Estimates for ideal, clean interfaces

crystal; functional; remark; work of separation (WoS) [J/m^2]
Fd-3m NdMg2(111) on R-3 ZnTiO3(0001); ML-r2SCAN+rVV10; this method failed a lab check: work of separation; 2.27
Fd-3m PrPt2(100) on Fm-3m Rh(100); ML-r2SCAN+rVV10; -; 4.19
orthorhombic Pb3O4(100)/cubic CdSe(110) interface; ML-r2SCAN+rVV10; -; 0.37
cubic LaMg(110)/hexagonal YSF(10-10) interface; ML-r2SCAN+rVV10; this method failed a lab check: work of separation; 1.12
cubic Laves phase YPt2(111)/matlockite-type CaHBr(001) interface; ML-r2SCAN+rVV10; this method failed a lab check: work of separation; 0.51
face-centered cubic Ni(100)/rhombohedral Ga2O3(10-11) interface; ML-r2SCAN+rVV10; this method failed a lab check: work of separation; 2.38
cubic FeCo(110)/rhombohedral RbSmSe2(10-14) interface; ML-r2SCAN+rVV10; this method failed a lab check: work of separation; 1.38
B2 SmRh(110)/bct In(101) interface; ML-r2SCAN+rVV10; -; 1.98